Surrogate-model predictions

monoclinic HfO2 (P21/c), Nb on Hf's site next to interstitial Li / surrogate HSE06 / E_bind (Nb_Hf′ + Li_i^• → (Nb_Hf–Li_i)^×, positive = bound) 0.54 eV